Rough figures, taken from calculations and perturbed at random

{"formula": "monoclinic HfO2", "case": "one Sr atom in place of a host Hf atom adjacent to a single Lu atom replacing Hf", "xc": "approximate HSE06", "remark": "the host may rearrange around Lu_Hf–Sr_Hf(0); the host may rearrange around Lu_Hf–Sr_Hf(-1)", "position of the 0/-1 level above the VBM [eV]": 1.34}
{"formula": "wurtzite AlN", "sg": "P63mc", "case": "Ge on Al's site next to Ti on Al's site", "xc": "approximate HSE06", "(+1/-1) level measured from the valence band maximum [eV]": 4.63}
{"formula": "wurtzite ZnO", "case": "single N atom replacing O adjacent to one Al atom in place of a host Zn atom", "xc": "approximate HSE06", "transition level above valence band (+1/0) [eV]": 0.05}
{"formula": "zircon-type HfSiO4", "case": "P on Si's site", "xc": "approximate HSE06", "+1/-1 level relative to the VBM [eV]": 5.91}